Machine-learning estimates, not calculations

Formula & Theory & Remark & Work of separation (WoS) [J/m²] \\
\hline
Pd(100) on top of Nd$_2$O$_2$S(0001) & ML-r²SCAN+rVV10 & this method failed a lab check: work of separation & 1.51 \\
FePt(100) on top of Pd$_7$Se$_4$(100) & ML-r²SCAN+rVV10 & - & 2.93 \\
Pnma PbCl2(100) on Fm-3m PbSe(100) & ML-r²SCAN+rVV10 & - & 0.25 \\
Pm-3m Fe4N(110) on Pm-3m FeRh(100) & ML-r²SCAN+rVV10 & - & 4.58 \\